CuGa2O4 in Fd-3m | ML-r²SCAN+rVV10 | modulus of elasticity in shear 68 GPa
MoAgRbS₄ in I4̄, tetragonal | ML-r²SCAN+rVV10 | modulus of elasticity in shear 10 GPa